Output of a DFT surrogate for possibly hypothetical materials (not calculations).

Within ML-r²SCAN+rVV10, glassy ITZO (In:Sn:Zn = 46:40:14) (remark: a learned potential made the glass) is found to have a ΔEf of -1.75 eV/atom. the Sr impurity in Rh at T = 600 K was studied in ML-r²SCAN, where its ΔG_seg (bulk → GB) equals -1.84 eV.